At the ML-r2SCAN+rVV10 level, O3Si87W10 glass (2.511 g/cm3) (remark: a learned potential made the glass; the potential biases the coordination) shows an average number of nearest neighbors per atom of 4. According to ML-r2SCAN+rVV10 with HSE06 band edges, Al on Ge's site in Ag2GeTe2S [Cmc21] (remark: further charges may be stable) has a charge-state transition level (-1/0) under the CBM of 0.6 eV. According to ML-hybrid DFT (HSE06), Ba3SrSi4Bi2Te5(0001) [#166] (from the bulk band edges) has an electron affinity χ of 4.2 eV. According to ML-hybrid DFT (HSE06), BaSb2Se4 [#166] has a refractive index n of 3.4.